ML-DD-RSH-CAM gives a vacancy on the oxygen sublattice in orthorhombic Zr2As2O9 in Cmcm, No. 63 (remark: further charges may be stable) a trap level E_t − E_v (0/1+) of 3.39 eV.
ML-r²SCAN+rVV10 predicts that Mg8Sn2Bi3Sb2P3 in P-1 has a hole mass of 0.37 m₀.
ML-DFT (r2SCAN) gives Sc and Y on each other's sites in YSc2Cu3 in P4/mmm (charge: 0) a defect formation energy E_form of a closely spaced antisite pair of 0.08 eV.
ML-r²SCAN+rVV10 predicts that a cubic Pt(110)/orthorhombic LaGaO3(001) stack (remark: this method failed a lab check) has a work of separation (WoS) of 1.85 J/m2.